Please note that all values here are machine-learned estimates of the indicated method's results, not actual calculations or measurements. Some random noise has been added.

Estimated defect-pair binding energy (all species neutral, positive for attraction) for a pair of adjacent defects in BeO comprising a vacancy left by a missing O atom and one Ta atom in place of a host Be atom (surrogate HSE06): 1.1 eV.
Next is an interstitial N atom at an interface site in the Ga/Si(111) stack (remark: an idealized interface), where surrogate r2SCAN puts the segregation energy (final minus initial energy as the dopant leaves the semiconductor interior for the best interface site) at about -0.73 eV.
Note on Zn substituting for Si at the boundary between Si(001) and a film of LaGa2 (remark: an idealized interface): segregation energy (minimum dopant energy over interface sites minus its energy within the semiconductor) with surrogate r2SCAN is about -2.08 eV.
The surrogate r2SCAN value of the film-substrate work of separation (including relaxation, with the impurity remaining on the surface where it is more stable) for Pt(111) on Ni2B(101) (CuAl2 structure) with 1.3e15 atoms/cm² of H trapped beneath the film (remark: not checked against measurements) is 2.2 J/m².
The short answer is that the surrogate r2SCAN energy of segregation (dopant at the optimal interface site minus dopant in the semiconductor) for Cr at an interstitial site at the interface that Si(110) forms with RhO2 (relaxed from COD 1538934) (remark: an idealized interface) is -1.12 eV.
We report the surrogate HSE06 defect-pair binding energy (all species neutral, positive for attraction) for the nearest-neighbour configuration of W on the Ge sublattice and one Na atom in place of a host Ge atom in SiGe, ordered as zinc blende (the real alloy is random) as 1.2 eV.
According to surrogate HSE06, the binding energy for the first-neighbour pair formed by the Nb interstitial and the Nb_i defect in Si3N4 (remark: all defects neutral) equals about 2.18 eV.
